ML-r2SCAN gives ScInGaAlO6 (space group P31m) an E_coh per atom of 5.72 eV per atom.
ML-r2SCAN gives AgGe2As3 (space group Cc) an E_coh per atom of 3.15 eV per atom.